README: all listed values are machine-learned estimates of what the stated method would give and should not be cited as calculations or measurements. Some random noise has been added.

Our ML-predicted HSE06 estimate of the binding energy (positive if they attract) (between neutral defects) for a Ni–Cl defect pair (Niᵢ–Clᵢ) in α-Ge is -0.1 eV.
Using ML-predicted HSE06, we find that the binding energy (positive if they attract) (between neutral defects) for H on Ge's site next to interstitial N in zinc-blende SiGe (F-43m, an ordered alloy) is 3.01 eV.
The ML-predicted r²SCAN+rVV10 value of the relaxed separation work (lower of the values for leaving the impurity on the film or on the substrate) for Cr (110) on NaF (001) with a sheet density of 3.2e14 H atoms per cm² where the two meet (remark: this method failed a lab check: a work of adhesion's change between two substrates) is 0.3 J/m2.
For Pb (111)/MgF2 (110) with 10.7 atoms of P per square nanometre between film and substrate (remark: this method failed a lab check: a work of adhesion's change between two substrates), we find the ML-predicted r²SCAN+rVV10 work of separation after relaxation to be 0.5 J/m2.
For reference, the ML-predicted HSE06 binding energy (isolated defects minus complex) for neutral defects for Al substituting for Mg adjacent to C in an interstitial position in magnesium oxide (MgO) (Fm-3m, no. 225) is 4.5 eV.
Estimated binding energy (positive if they attract) (between neutral defects) for the Ca_Ge–La_Ge pair in diamond-cubic Ge (ML-predicted HSE06): 2.1 eV.
The predicted segregation energy per dopant atom for one Ag atom in an interstitial position where a-AlLaO3 meets Ge (001) (remark: an idealized interface; a learned potential made the glass), using ML-predicted r²SCAN, is -1.65 eV.
The ML-predicted r²SCAN+rVV10 prediction for the relaxed separation energy per unit area of an interface holding P at a coverage of 3/4 ML between NiAl (110) and TaB (111) (remark: this method has passed no lab check, and failed one on pairs that react) is 1.5 J/m2.
Within the ML-predicted HSE06 approximation, the binding energy (positive if they attract) (between neutral defects) for a Hf-site vacancy adjacent to Si-site Cd in zircon-type hafnium(IV) silicate takes the value about 2.84 eV.
Using ML-predicted r²SCAN+rVV10, we find that the relaxed work of separation (impurity left on the energetically preferred surface) for Au (111) bonded to Co-terminated CoSi (111) with Cl at a coverage of 0.62 ML in between (remark: this method has passed no lab check, and failed one on pairs that react) is 0.60 J/m2.
